Surrogate-model predictions

- monoclinic HfO2, Te on O's site next to W on Hf's site: ML-predicted HSE06 (remark: shallow levels aren't counted) +4/+2 level relative to the VBM 1.37 eV
- beta-Ga2O3, substitutional Be on the Ga site next to Te occupying one O site: ML-predicted HSE06 pair binding energy for a Fermi level at the host's own trapped hole's level 1.83 eV
- rutile GeO2, vacancy-mediated Be_Ge (V_Ge partner) in the -6 charge state: ML-r2SCAN migration barrier 2.22 eV
- 3C-SiC, extra Li atom between lattice sites paired with Be occupying one C site at nearest-neighbour distance: ML-predicted HSE06 binding energy associated with Be_C(-1) + Li_i(+1) → Be_C–Li_i(0) 1.26 eV
- fluorite CaF2, +2 state of mobile interstitial Zr: ML-predicted r2SCAN long-range migration barrier 2.37 eV
- θ-Al2O3, interstitial H atom next to C occupying one O site: estimated HSE06 binding energy (attraction positive) for C_O(+2) + H_i(+1) → C_O–H_i(+3) -0.19 eV
- zincite (ZnO), N interstitial paired with the In_Zn substitutional defect at nearest-neighbour distance: ML-predicted HSE06 (remark: shallow levels aren't counted) thermodynamic +1/0 level above the valence band 1.07 eV
- BeO in P63mc, mobile interstitial Pt carrying total charge +2, wurtzite: surrogate r2SCAN rate-limiting migration barrier 1.54 eV